Estimates, from a fitted model

# ML-estimated volume per atom [Å³]; ML-estimated modulus of rigidity [GPa]
Cu2H11C5SeBr2N 12.10, 6.8
GdN2 12.55, 82
AlNSnSr2 25.1, 34.4
KAl0.48Te1.52O6 13.78, 45.8
RbC2S2NO4F6 15.09, 5.7
Cs2CrK2Cl5O 28.3, 9.7
Ca2SiBi2O7 14.36, 37.2
Mn0.04Co1.96SnC8Cl2O8 19.34, 9.3
CePS2O8 13.72, 26.5
Rb2Ru3H3C3S4O6 17.25, 10.6
NdAuO3 14.27, 55
LaTlSe2 31.3, 19.5
SmTbSe3 25.4, 32.2
Ag2H3C6SIO4 14.14, 7.3
K6Ca9MnSe3S10 26.8, 21.4
BaGePb 32.5, 19.7
Rb8BeSeO8 21.0, 11.0
Dy6Sb2Ru 26.5, 33.2
Nd0.2Zr1.8Al3 18.74, 74
CsYSi2O6 15.72, 36.3
PrW4ClO12 14.58, 41.6
Na2Zn2S3O9 13.89, 19.0
LiMg4As3 22.0, 33.8
Sr2EuV2BiF19 14.43, 20.1
Rb2TeI2Br4 37.9, 6.9
Li4Fe9 12.88, 39.4
Mn2CeSn [Fm-3m] 21.2, 37.8
V2NiHPt2O9 11.67, 44.5
PrAl3Pb2O8 15.28, 39.2
ScPbNi2 15.69, 42.9
LiAsCoHS5 18.96, 14.7
CaFeGe 19.83, 40.4